| Compound | Symmetry | Method | η_max of an ideal 0.5 μm thick solar cell (direct transitions only) [%] |
|---|---|---|---|
| Rb3AlP2 | Ibam | ML-r²SCAN+rVV10 shifted to the HSE06 gap | 19.4 |
| CaPbK2Br6 | R-3 | ML-r²SCAN+U+rVV10 shifted to the HSE06 gap | 0.0 |